{"formula": "Mn3O2F4", "sg": "P4_2/mnm, no. 136", "xc": "ML-r²SCAN+U and HSE06", "low-frequency dielectric constant": 8.2}
{"formula": "β-(Al0.25Ga0.75)2O3/β-AlScO3 interface, strained to β-Al0.5Ga1.5O3 (−201)", "xc": "an ML model of a dielectric-dependent hybrid + spin-orbit coupling", "remark": "this method failed a lab check", "VBO (β-Al0.5Ga1.5O3 − β-AlScO3) [eV]": 0.15}
{"formula": "amorphous Si53Cu23P24 oxide", "xc": "ML-r²SCAN+rVV10", "remark": "a learned potential made the glass", "elastic modulus [GPa]": 58}
{"formula": "PdPb2/diamond(111) interface", "xc": "ML-r²SCAN with HSE06 band edges", "remark": "this method failed a lab check", "Ec − EF at the interface [eV]": 4.05}
{"formula": "Y5ZrBi6", "sg": "C2/m, no. 12", "xc": "ML-r²SCAN+rVV10", "predicted bandgap [eV]": 0.00}
{"formula": "a-Hf0.38Si0.3Al0.19Y0.13O1.84", "xc": "ML-r²SCAN with HSE06's shift", "remark": "a learned potential made the glass; this method failed a lab check", "predicted Tauc gap [eV]": 5.93}
{"formula": "Hg0.125Mg0.875Te/CdS on In0.25Ga0.75As(001)", "xc": "ML-HSE06 + spin-orbit coupling", "remark": "this method failed a lab check", "VBO (Hg0.125Mg0.875Te − CdS) [eV]": 1.28}
{"formula": "ScTiAs", "sg": "P4/nmm, no. 129", "xc": "ML-r²SCAN", "modulus of rigidity (G) [GPa]": 70}
{"formula": "BaP10", "sg": "Cmc2_1, no. 36", "case": "O dopant on a P site", "xc": "ML-r²SCAN with HSE06 band edges", "remark": "further charges may be stable", "trap level Et − Ev (1+/0) [eV]": 0.95}
{"formula": "a-Ga6Se66Ta28", "xc": "ML-r²SCAN+rVV10", "remark": "a learned potential made the glass", "ΔEf [eV atom⁻¹]": -0.82}
{"formula": "K0.5Ag0.5Ta0.75Nb0.25O3/KTa0.25Nb0.75O3 interface, strained to NaSbO3 (001)", "xc": "an ML model of a dielectric-dependent hybrid + spin-orbit coupling", "remark": "this method failed a lab check", "CBO (KTa0.25Nb0.75O3 − K0.5Ag0.5Ta0.75Nb0.25O3) [eV]": -0.47}
{"formula": "Bi2Se2O7", "sg": "P2_1/c, no. 14", "xc": "ML-HSE", "ε_inf": 4.34}
{"formula": "BaPdIn2Ge(103) surface", "sg": "I4mm, no. 107", "xc": "ML-r²SCAN", "vacuum work function [eV]": 3.53}
{"formula": "Cu2HgSnTe4", "sg": "I-42m", "case": "La on Hg's site, in the growth that favours it most", "xc": "ML-r²SCAN with HSE06 band edges", "remark": "further charges may be stable", "defect formation enthalpy with the Fermi energy at midgap [eV]": 1.70}
{"formula": "a-Ge0.6Hf0.23Nb0.17O2.085", "xc": "ML-r²SCAN", "remark": "a learned potential made the glass", "ε(0)": 9.9}
{"formula": "Zn0.0625Mg0.9375S0.0625Se0.9375/GaAsP (25% P) interface, strained to GaAs (110)", "xc": "ML-HSE06 + spin-orbit coupling", "remark": "this method failed a lab check", "VBO (Zn0.0625Mg0.9375S0.0625Se0.9375 − GaAs0.75P0.25) [eV]": -1.66}
{"formula": "Ta4PdN2", "sg": "Cmcm", "case": "(130) surface", "xc": "ML-r²SCAN", "OH adsorption energy (r2SCAN) [eV]": -1.92}
{"formula": "a-HfSiO4/crystalline Re3NbC4 interface, with 7 O/nm² at the interface", "xc": "ML-r²SCAN", "remark": "a learned potential made the glass; this method failed a lab check", "effective metal work function [eV]": 4.75}
{"formula": "HfFeSi(10-12) surface", "sg": "P-62m, no. 189", "xc": "ML-RPBE", "DFT (RPBE) adsorption energy for H* [eV]": -0.99}
{"formula": "TaRh3 on O-terminated diamond(001)", "xc": "ML-r²SCAN with HSE06 band edges", "remark": "this method failed a lab check", "Ec − EF at the interface [eV]": 3.25}
{"formula": "C36H30Br2MnO2As2", "sg": "P1, no. 1", "xc": "ML-r²SCAN+rVV10", "predicted bandgap [eV]": 2.14}
{"formula": "bilayer TcSTe", "xc": "ML-r²SCAN+rVV10", "remark": "this method failed a lab check", "W_sep [J/m2]": 0.334}
{"formula": "Fd-3m MgAl2O4(100) on C2/c SrAl4O7(001)", "xc": "ML-r²SCAN+rVV10 with HSE06 band edges", "VBO (MgAl2O4 − SrAl4O7) [eV]": -0.79}
{"formula": "ThIrCu4", "sg": "F-43m, no. 216", "xc": "ML-r²SCAN", "incompressibility [GPa]": 163}
{"formula": "Ti2Rh5P", "sg": "Pbam, no. 55", "xc": "ML-r²SCAN", "predicted bandgap [eV]": 0.00}
{"formula": "tin(IV) sulfide(01-11) surface", "sg": "P3_221, no. 154", "xc": "ML-r²SCAN+rVV10", "surface energy per unit area [J/m2]": 0.34}
{"formula": "Bi2ScRhO6", "sg": "P2_1/c, no. 14", "xc": "ML-r²SCAN", "mh* [mₑ]": 2.06}
{"formula": "PbNaScS3", "sg": "P2_1/m, no. 11", "case": "Na vacancy defect, optimal growth conditions for forming the defect", "xc": "ML-r²SCAN with HSE06 band edges", "remark": "further charges may be stable", "defect formation enthalpy with the Fermi energy at midgap [eV]": -0.27}
{"formula": "Sr5ZnTe6", "sg": "C2/m", "xc": "ML-r²SCAN+rVV10", "incompressibility [GPa]": 35.3}
{"formula": "SrCa6La", "sg": "C2/m, no. 12", "case": "neutral Sr vacancy defect, strontium-rich environment", "xc": "ML-r²SCAN", "ΔEf [eV]": 1.12}
{"formula": "Ca5CdO6", "sg": "R32, no. 155", "xc": "ML-HSE", "remark": "without LO-TO splitting", "highest phonon wavenumber at q = 0 (without LO–TO splitting) [1/cm]": 503}
{"formula": "melt-quenched amorphous SiAlPOx (Si:Al:P = 59:35:6)", "xc": "ML-r²SCAN with HSE06's shift", "remark": "a learned potential made the glass; this method failed a lab check", "predicted Tauc gap [eV]": 6.67}